Machine-learning estimates, not calculations

formula & theory & remark & W$_{sep}$ [J/m²] \\
\hline
Nb$_5$Si$_3$(110) on top of ThRh$_3$(110) & ML-estimated r2SCAN+rVV10 & - & 5 \\
ScNi$_2$(110) on top of TaTe$_4$(110) & ML-estimated r2SCAN+rVV10 & - & 2.5 \\
Pm-3m YAg(100) on P63/mmc PdTe(0001) & ML-estimated r2SCAN+rVV10 & - & 3.7 \\
Fm-3m PtSn2(111) on Pm-3m ScF3(110) & ML-estimated r2SCAN+rVV10 & this method failed a lab check: work of separation & 0.3 \\
ScPt$_3$(111) on top of K$_2$MgH$_4$(001) & ML-estimated r2SCAN+rVV10 & this method failed a lab check: work of separation & 0.7 \\
BaMg$_2$P$_2$(0001) on top of SiC(100) (F-43m) & ML-estimated r2SCAN+rVV10 & - & 2.4 \\
Al(001) coating on 4H-structured SiC(10−10) & ML-estimated r2SCAN+rVV10 & this method failed its lab check & 3 \\
P63/mmc Ru(0001) on P4/mmm CuAu(101) & ML-estimated r2SCAN+rVV10 & - & 3.5 \\
P63/mmc Ti(10-10) on P42/mnm RuO2(110) & ML-estimated r2SCAN+rVV10 & - & 7 \\
Cmcm CrB(111) on Pm-3n W(100) & ML-estimated r2SCAN+rVV10 & - & 5.6 \\
Fm-3m Al(110) on R-3m RbErS2(10-11) & ML-estimated r2SCAN+rVV10 & this method failed a lab check: work of separation & 0.7 \\
TaN(10-11) (P-6m2) on top of MoC(10-10) & ML-estimated r2SCAN+rVV10 & - & 5.2 \\
Pt(110) on top of RbTbSe$_2$(0001) & ML-estimated r2SCAN+rVV10 & this method failed a lab check: work of separation & 0.7 \\
rhombohedral GeTe(11-20) on top of BaNb$_2$O$_6$(010) & ML-estimated r2SCAN+rVV10 & - & 0.6 \\
I4/mcm Mo5Si3(100) on Fm-3m BaTe(100) & ML-estimated r2SCAN+rVV10 & this method failed a lab check: work of separation & 1.5 \\
Ta$_5$N$_6$(0001) on top of HfB$_{12}$(111) & ML-estimated r2SCAN+rVV10 & - & 4.2 \\
Si$_2$CN$_4$(100) on top of CuGaTe$_2$(110) & ML-estimated r2SCAN+rVV10 & - & 0.5 \\
K(110) coating on corundum-structured Al$_2$O$_3$(11−20) & ML-estimated r2SCAN+rVV10 & this method failed a lab check: a work of adhesion's change between two substrates & 0.7 \\
MnF2(110) [P42/mnm]/K2PtCl6(110) [Fm-3m] junction & ML-estimated r2SCAN+rVV10 & - & 0.3 \\
cubic CuI(110) on top of MnTiO$_3$(10-14) & ML-estimated r2SCAN+rVV10 & - & 0.4 \\
Ti$_6$Ge$_5$(010) on top of TmAu(100) & ML-estimated r2SCAN+rVV10 & - & 2.9 \\
FeCo(110) on top of CuGaS$_2$(101) & ML-estimated r2SCAN+rVV10 & this method failed a lab check: work of separation & 2 \\
Ni$_2$Si(101) on top of CaH$_2$(001) & ML-estimated r2SCAN+rVV10 & this method failed a lab check: work of separation & 1.5 \\
NbAs$_2$(001) on top of Co$_2$FeAl(110) & ML-estimated r2SCAN+rVV10 & - & 3.4 \\
ScSi(010) on top of RbHoS$_2$(10-11) & ML-estimated r2SCAN+rVV10 & this method failed a lab check: work of separation & 0.8 \\
P42/mnm CrO2(110) on I41/amd GdVO4(100) & ML-estimated r2SCAN+rVV10 & this method failed a lab check: work of separation & 1.5 \\
Pm-3m BaZrO3(100) on Pm-3m Mg3NF3(100) & ML-estimated r2SCAN+rVV10 & - & 2.7 \\
Pbam Ru5Si3(110) on I-42d CdSiAs2(110) & ML-estimated r2SCAN+rVV10 & this method failed a lab check: work of separation & 2.7 \\
LaZn$_5$(10-10) on top of NdSF(001) & ML-estimated r2SCAN+rVV10 & this method failed a lab check: work of separation & 1.4 \\
C2/m Pt3Si(110) on Fm-3m ThN(111) & ML-estimated r2SCAN+rVV10 & - & 4.6 \\
Fm-3m Al(100) on R-3m GaGeTe(0001) & ML-estimated r2SCAN+rVV10 & this method failed a lab check: work of separation & 0.3 \\
Fm-3m DyH2(110) on Pm-3m SrTl(110) & ML-estimated r2SCAN+rVV10 & - & 1 \\